Predictions of a model fitted to DFT (not calculations):

Calculations on the Al₀.₃₇₅Ga₀.₆₂₅Sb/MgS₀.₄₃₇₅Te₀.₅₆₂₅ interface grown on GaSb(001) with ML-HSE06 + SOC (remark: this method failed a lab check) yield a VBO (Al₀.₃₇₅Ga₀.₆₂₅Sb − MgS₀.₄₃₇₅Te₀.₅₆₂₅) of 1.59 eV.

Calculations on the Hg₀.₆₈₇₅Mg₀.₃₁₂₅Se/Al₀.₁₈₇₅Ga₀.₈₁₂₅Sb interface grown on CdSe₀.₇₅Te₀.₂₅(110) with ML-HSE06 + SOC (remark: this method failed a lab check) yield a VBO (Hg₀.₆₈₇₅Mg₀.₃₁₂₅Se − Al₀.₁₈₇₅Ga₀.₈₁₂₅Sb) of -1.04 eV.

Calculations on the Al₀.₇₅Ga₀.₂₅N/In₀.₁₈₇₅Al₀.₀₆₂₅Ga₀.₇₅N interface grown on GaN(101̄0) with ML-HSE06 + SOC (remark: this method failed a lab check) yield a VBO (Al₀.₇₅Ga₀.₂₅N − In₀.₁₈₇₅Al₀.₀₆₂₅Ga₀.₇₅N) of -0.55 eV.

Calculations on GaP0.375Sb0.625/Al0.125Ga0.875As0.75Sb0.25 on GaAs(001) with ML-HSE06 + SOC (remark: this method failed a lab check) yield a VBO (GaP₀.₃₇₅Sb₀.₆₂₅ − Al₀.₁₂₅Ga₀.₈₇₅As₀.₇₅Sb₀.₂₅) of 0.33 eV.